Surrogate-model predictions

Within surrogate r2SCAN+rVV10, Fm-3m Ni(100) on Fd-3m Bi2Ru2O7(111) is found to have a work of separation W_sep of 2.58 J m⁻².

Within surrogate r2SCAN+rVV10, a Pt2Ge3(100)/Ni2Si(101) stack is found to have a work of separation W_sep of 2.85 J m⁻².

Ti(0001) on PbF2(110) (fluorite structure) was studied in surrogate r2SCAN+rVV10 (remark: this method failed a lab check: a work of adhesion's change between two substrates), where its work of separation W_sep equals 2.84 J m⁻².

Within surrogate r2SCAN+rVV10, a LaSb(100)/PtS(001) stack (remark: this method failed a lab check: work of separation) is found to have a work of separation W_sep of 0.84 J m⁻².

Sr(001) on B-terminated ScB2(11−21) (aluminium diboride type) was studied in surrogate r2SCAN+rVV10 (remark: this method has passed no lab check, and failed one on pairs that react), where its work of separation W_sep equals 2.3 J m⁻².

Within surrogate r2SCAN+rVV10, a WTe2(001)/MgV2O6(001) stack (remark: this method failed a lab check: work of separation) is found to have a work of separation W_sep of 0.26 J m⁻².

Within surrogate r2SCAN+rVV10, a HoHg(110)/TmTl(111) stack is found to have a work of separation W_sep of 1.97 J m⁻².

Cmcm HfTe5(010) on Fm-3m CdF2(111) was studied in surrogate r2SCAN+rVV10 (remark: this method failed a lab check: work of separation), where its work of separation W_sep equals 0.29 J m⁻².

a Cu2ZnGeTe4(001)/SrTiN2(001) stack was studied in surrogate r2SCAN+rVV10, where its work of separation W_sep equals 1.11 J m⁻².

Within surrogate r2SCAN+rVV10, a Cu(110)/Nb5Ge3(110) stack is found to have a work of separation W_sep of 3.88 J m⁻².

a Mo3B2(201)/BaAg5(10-10) stack was studied in surrogate r2SCAN+rVV10, where its work of separation W_sep equals 2.4 J m⁻².

Within surrogate r2SCAN+rVV10, an Y5Ge3(0001)/hexagonal CdS(0001)A stack (remark: this method failed a lab check: work of separation) is found to have a work of separation W_sep of 2.29 J m⁻².

an AgInO2(01-12)/InGaO3(10-12) stack was studied in surrogate r2SCAN+rVV10, where its work of separation W_sep equals 1.84 J m⁻².

a Ti(10-10)/Ba2ZrO4(001) stack was studied in surrogate r2SCAN+rVV10 (remark: this method failed a lab check: work of separation), where its work of separation W_sep equals 1.85 J m⁻².

Within surrogate r2SCAN+rVV10, a MgCu2(110)/Ti3Se4(10-10) stack is found to have a work of separation W_sep of 1.64 J m⁻².

a RuAs2(010)/V2O5(001) stack was studied in surrogate r2SCAN+rVV10, where its work of separation W_sep equals 0.8 J m⁻².

a Cu(111)/CdGeAs2(110) stack was studied in surrogate r2SCAN+rVV10 (remark: this method failed a lab check: work of separation), where its work of separation W_sep equals 1.76 J m⁻².

a CoGa3(111)/SrSn(010) stack was studied in surrogate r2SCAN+rVV10, where its work of separation W_sep equals 1.16 J m⁻².

Within surrogate r2SCAN+rVV10, a Mo2N(100)/BiI3(01-12) stack (remark: this method failed a lab check: work of separation) is found to have a work of separation W_sep of 1.28 J m⁻².

Within surrogate r2SCAN+rVV10, a Gd2BiO2(103)/Ag(100) stack is found to have a work of separation W_sep of 1.13 J m⁻².

a Mo2N(100)/Pd(100) stack was studied in surrogate r2SCAN+rVV10, where its work of separation W_sep equals 3.79 J m⁻².

Within surrogate r2SCAN+rVV10, Imma Zn2SnO4(010) [spinel (110)] on R-3m CuAlO2(01-12) is found to have a work of separation W_sep of 1.4 J m⁻².

a VB(010)/cubic ZrO2(110) stack was studied in surrogate r2SCAN+rVV10 (remark: this method failed a lab check: work of separation), where its work of separation W_sep equals 2.46 J m⁻².

a MgB2(10-11)/ThGe(100) stack was studied in surrogate r2SCAN+rVV10, where its work of separation W_sep equals 1.95 J m⁻².

a LaRh2(100)/K2MgH4(001) stack was studied in surrogate r2SCAN+rVV10 (remark: this method failed a lab check: work of separation), where its work of separation W_sep equals 0.86 J m⁻².

Fd-3m Ti2C(100) on P63/mmc PtSb(10-11) was studied in surrogate r2SCAN+rVV10, where its work of separation W_sep equals 3.11 J m⁻².

Within surrogate r2SCAN+rVV10, Fm-3m LiBr(100) on Fm-3m NaBr(110) is found to have a work of separation W_sep of 0.22 J m⁻².

a CoSi2(111)/Bi2Ir2O7(111) stack was studied in surrogate r2SCAN+rVV10, where its work of separation W_sep equals 3.35 J m⁻².

Within surrogate r2SCAN+rVV10, a tetragonal MoO2(101)/YZn(111) stack is found to have a work of separation W_sep of 3.01 J m⁻².

Within surrogate r2SCAN+rVV10, Pm-3m YbIn(110) on P-31m BaSb2O6(10-12) (remark: this method failed a lab check: work of separation) is found to have a work of separation W_sep of 2.72 J m⁻².

a TiAl(001)/Sc3InN(100) stack was studied in surrogate r2SCAN+rVV10, where its work of separation W_sep equals 2.99 J m⁻².

Within surrogate r2SCAN+rVV10, a SrSn2As2(0001)/KTbS2(0001) stack (remark: this method failed a lab check: work of separation) is found to have a work of separation W_sep of 0.29 J m⁻².